Take the ML-estimated lattice constant a of cubic Sr4Zn20Au3 [Pm-3n] to be 7.7 angstroms.
Take the ML-estimated stiffness coefficient C33 of Ca2O4Te to be 96 gigapascals.
Take the ML-estimated total thermal conductivity of rhombohedral ZrLi2SO6 [R3] to be 6.0 W/(m K).
Take the ML-estimated enthalpy of formation of cubic Ca2ErNbO6 (Fm-3m) to be -3.4 eV per atom.